Output of a DFT surrogate for known or invented materials (not simulated directly):

Calculations on Rh<sub>6</sub>PtNi<sub>5</sub>Cu<sub>9</sub>Hf<sub>3</sub> (Cmmm) with ML-r2SCAN yield a resistivity ρ at 300 K of 17.9 micro-ohm cm. Calculations on melt-quenched amorphous hafnium scandium aluminum oxynitride (Sc/(Hf+Sc+Al) = 0.18, Al/(Hf+Sc+Al) = 0.11, N/(N+O) = 0.5) with ML-r2SCAN+rVV10 (remark: a learned potential made the glass) yield a Young's modulus of 161 GPa. With ML-r2SCAN, we obtain for melt-quenched amorphous In<sub>0.46</sub>Sn<sub>0.45</sub>Sc<sub>0.09</sub>O<sub>1.72</sub> (remark: a learned potential made the glass) an ε(0) of 15.7. Calculations on the (010) surface of Ba<sub>3</sub>Sb<sub>2</sub>O (Pbam) with ML-r2SCAN yield an IP of 1.68 eV. With ML-r2SCAN with HSE06's shift, we obtain for melt-quenched amorphous In<sub>0.8</sub>Sn<sub>0.13</sub>Hf<sub>0.07</sub>O<sub>1.6</sub> (remark: a learned potential made the glass; this method failed a lab check) an estimated Tauc band gap of 2.23 eV. Calculations on Ga<sub>2</sub>Zn (P6/mmm) with ML-PBEsol yield an estimated band gap E<sub>g</sub> of 0.00 eV. With ML-r2SCAN, we obtain for the (100) surface of Ga<sub>4</sub>Th (Imma) a work function of 4.01 eV. With ML-r2SCAN, we obtain for Ni<sub>5</sub>Al<sub>3</sub>Ti<sub>13</sub>Sc<sub>5</sub> (P4/mmm) a Drude plasma frequency of 1.64 eV. Calculations on Nb<sub>5</sub>Ti<sub>3</sub>Ca<sub>6</sub>N<sub>14</sub> (R-3m) with ML-r2SCAN yield an estimated band gap E<sub>g</sub> of 0.00 eV. Calculations on the (10-10) surface of Cd<sub>3</sub>ZnMg<sub>12</sub>S<sub>16</sub> (P31c) with ML-r2SCAN yield an E<sub>ads</sub>(C) from r2SCAN of 4.54 eV. Calculations on Ga<sub>7</sub>Y<sub>8</sub>Te<sub>9</sub> (P-4m2) with ML-r2SCAN yield a ΔE<sub>f</sub> of -1.18 eV/atom. With ML-r2SCAN, we obtain for W<sub>3</sub>Ba<sub>4</sub>Se<sub>7</sub> (Fm-3m) a ΔE<sub>f</sub> of -1.35 eV/atom. Calculations on BaFe<sub>2</sub>O<sub>7</sub>Tm<sub>2</sub> (R32) with ML-r2SCAN+U (remark: without LO-TO splitting) yield a highest-frequency Γ mode without LO–TO splitting of 778 1/cm. Calculations on melt-quenched amorphous Hf<sub>0.28</sub>Sb<sub>0.35</sub>Te<sub>0.37</sub> with ML-r2SCAN+rVV10 (remark: a learned potential made the glass) yield a Young's modulus of 40.2 GPa. Calculations on Ti as a dilute alloying solute in bct indium metal with ML-r2SCAN yield a heat of solution ΔH<sub>sol</sub> from the pure element of 0.28 eV. With ML-r2SCAN, we obtain for Ga<sub>2</sub>Zn<sub>2</sub>NbSc<sub>7</sub> (C2/m) a Drude plasma frequency of 1.81 eV.